Surrogate-model predictions

## HfO2 (Pca21), complex of one Mg atom in place of a host Hf atom and a single S atom replacing O at nearest-neighbour separation
estimated HSE06 results
remark: shallow levels aren't counted
(+4/+2) level measured from the valence band maximum: 1.6 eV